Machine-learning estimates, not calculations

We ran ML-r²SCAN+rVV10 on Cu(110) deposited on Ti5Te4(100) and found that its work of separation per unit area is 0.97 J/m2.
We ran ML-r²SCAN+rVV10 on P4/mbm Ta3B2(100) on R3m InGaZnO4(11-20) (remark: this method failed a lab check: work of separation) and found that its work of separation per unit area is 3.08 J/m2.